crystal & symmetry & case & functional & remark & result \\
\hline
Hf3Bi2 & #127 & (201) slab & ML-r2SCAN & - & γ_surf 0.86 J/m^2 \\
ZrTi6Si4 & P63/mmc & - & ML-r2SCAN+rVV10 & - & bulk modulus B 145 GPa \\
MnAl9Mg2 & #164 & (01-13) slab & ML-r2SCAN & - & γ_surf 0.93 J/m^2 \\
amorphous SiScAlON (16.3 at.% Si, 15.5 at.% Sc, 7 at.% Al, 50.8 at.% O and 10.4 at.% N) & - & - & an ML model of a learned potential & - & mass density (ρ) 3.08 g/cc \\
I-4 ZnIn2Te4(100) on Fm-3m Rb2TeCl6(110) & - & - & ML-r2SCAN+rVV10 & this method failed a lab check & work of separation W_sep 0.14 J/m^2 \\
cubic ZnSe2(110) on tetragonal SnO(001), lattice match 2 & - & - & ML-r2SCAN+rVV10 & this method failed a lab check & work of separation W_sep 0.41 J/m^2 \\
Rb2LiBiSb2 & #60 & - & ML-HSE06 & - & estimated E_gap 0.91 eV \\
hexagonal ZnO(11-20)/rhombohedral LiRhO2(10-14) heterojunction, lattice match 2 & - & - & ML-r2SCAN+rVV10 with HSE06 band edges & - & barrier height for holes going from the film to the substrate -0.95 eV \\
dithallium tritelluride & #62 & (011) slab & ML-r2SCAN+rVV10 & - & ionization energy 4.56 eV \\
Al2CuAg & #129 & - & ML-r2SCAN & - & formation energy from the elements -0.07 eV/atom \\
RbLiNpCl6 & P-31c & - & ML-r2SCAN+rVV10 & - & electron effective mass m* 43 mₑ \\
Fe3Ge2Te6 & #81 & - & ML-r2SCAN & - & Drude plasma energy ħΩ_p 0.47 eV \\
AlGaP (37.5% Al)/AlAsP (56.25% P) heterostructure, coherently strained to (001)-oriented GaAs & - & - & ML-HSE06+SOC & this method failed a lab check & barrier height for holes going from the first layer to the second layer 0.24 eV \\
Ca2Ir5B4 & #69 & (010) slab & ML-r2SCAN & - & vacuum work function 3.17 eV \\
Tb6PdSe5 & C2/m & - & ML-HSE06 & 4f levels left out & estimated E_gap 0.00 eV \\
NaZn(SeO4)F & C2/c & - & ML-r2SCAN & without LO-TO splitting & top zone-centre optical mode 899 cm^-1 \\